To the reader: each result here is what a machine-learned model estimates the named functional would give, not a calculation or measurement. Some random noise has been added.

The ML-r2SCAN meta-GGA value of the segregation energy (negative when the best interface site is more stable than a site inside the semiconductor) for V₂C on Si(100) with Ti at an interstitial site at the interface (remark: an idealized interface) is -1.82 eV.
For reference, the ML-r2SCAN meta-GGA minimum segregation energy (interface minus semiconductor interior, at the most favourable site) for an interface between Nb₃Au₂ and SiGe(110) containing an extra Cr atom between lattice sites (remark: an idealized interface) is -3.5 eV.
For reference, the ML-r2SCAN meta-GGA interfacial dopant segregation energy for one Ti atom in an interstitial position at the interface that SiGe(100) forms with Ir₂Si (Co2Si type) (remark: an idealized interface) is -3.0 eV.
In ML-r2SCAN meta-GGA, the interfacial segregation energy associated with an extra Pd atom between lattice sites at the interface that SiGe₃(001) forms with a-Y₀.₉Hf₀.₁O₁.₅₅ (remark: an idealized interface; a learned potential made the glass) is -0.7 eV.
At the ML-r2SCAN meta-GGA level, the interfacial segregation energy (energy at the preferred interface site, taking the semiconductor interior as zero) for the Si-on-Ge substitution at the interface of Ge(111) with an overlayer of W (remark: an idealized interface) is -0.2 eV.
For substitutional S on the Si site where TaB meets Si(110) (remark: an idealized interface), we find the ML-r2SCAN meta-GGA best-site segregation energy (interface minus semiconductor interior) to be -2.08 eV.
Note on the Y₂In (relaxed from COD 1539401)/SiGe(100) heterointerface hosting a substitutional Ga atom (remark: an idealized interface): solute segregation energy (energy with the dopant at its preferred interface site less that with it in the semiconductor) with ML-r2SCAN meta-GGA is -0.96 eV.
As for substitutional As at the interface of La on Ge(100) (remark: an idealized interface), the interface segregation energy with ML-r2SCAN meta-GGA comes out at -3.0 eV.
In the ML-r2SCAN meta-GGA description of C at an interstitial site located at the Si(100)/a-CaO boundary (remark: an idealized interface; a learned potential made the glass), the segregation energy (dopant energy at the best interface site minus that inside the semiconductor) is -1.0 eV.
Checked the ML-r2SCAN meta-GGA segregation energy (best interface site versus semiconductor bulk, negative values favour pile-up) for substitutional B sitting between the NbPt₂ (relaxed from COD 1523673) film and the Si(111) surface (remark: an idealized interface) and got -0.5 eV.
With ML-r2SCAN meta-GGA, the interfacial segregation energy (energy at the preferred interface site, taking the semiconductor interior as zero) for Te substituting for Si located at the SiGe(110)/Zr₅Ge₃ boundary (remark: an idealized interface) is -2.2 eV.
ML-r2SCAN meta-GGA interface segregation energy for a single In atom replacing Si at an interface site in the NbCr₂/Si(111) stack (remark: an idealized interface): about -1.2 eV.
The short answer is that the ML-r2SCAN meta-GGA segregation energy (dopant energy at the best interface site minus that inside the semiconductor) for Mg at a site normally held by Si at the buried interface of Ir₂Si (Co2Si type)-covered SiGe(100) (remark: an idealized interface) is -2.3 eV.
If ML-r2SCAN meta-GGA is used for interstitial Ni at the interface between Yb (fcc) and Si(110) (remark: an idealized interface), the resulting dopant segregation energy (positive if the dopant prefers the semiconductor interior to every interface site) is -1.7 eV.
According to ML-r2SCAN meta-GGA, the segregation energy (dopant energy at the best interface site minus that inside the semiconductor) for an extra Hf atom between lattice sites at the junction of a-Ga₀.₉Al₀.₁O₁.₅ and Si(100) (remark: an idealized interface; a learned potential made the glass) equals about -3.0 eV.
The table lists the ML-r2SCAN meta-GGA dopant segregation energy for Zn on the Si sublattice at the interface that Si(110) forms with Cu (remark: an idealized interface) as -1.3 eV.
The ML-r2SCAN meta-GGA value of the interface segregation energy for Zr₅Ge₃ on Si(100) with W at an interstitial site at the interface (remark: an idealized interface) is -3.29 eV.
